Rough figures, taken from calculations and perturbed at random

AlAs (space group F-43m), Sc migration by the vacancy mechanism, zinc-blende, on Al's site, paired with a vacancy of Al, charge -3 / approximate HSE06 / migration barrier (in all three dimensions): 1.73 eV
HfO2, interstitial Ru in charge state +1, polar orthorhombic, unpaired electrons: 1 / approximate r2SCAN / migration barrier (along [0 0 1]): 2.58 eV
ZnO (space group P63mc), Pd_int in charge state +1, wurtzite, unpaired electrons: 1 / approximate HSE06 / long-range migration barrier (within the (0 0 1) plane): 0.11 eV
ZrO2 (space group P21/c), migration of interstitial In, monoclinic, charge +3 / approximate HSE06 / rate-limiting migration barrier (within the (-1 0 2) plane): 2.38 eV